Predictions of a model fitted to DFT for real and hypothetical materials (not first-principles results)

We ran ML-r²SCAN on TiK3F8 (space group #63) (remark: without LO-TO splitting) and found that its ω_max(Γ) is 643 1/cm.
When Al9Ir2Ca (space group #139) is calculated with ML-r²SCAN (remark: without LO-TO splitting), the ω_max(Γ) is 432 1/cm.